Surrogate-model predictions

Task: estimate the ML-estimated HSE06 result for La on Hf's site next to interstitial N in monoclinic HfO2 (P21/c) (remark: shallow levels aren't counted).
Answer: donor level (0/1+) above E_v 2.13 eV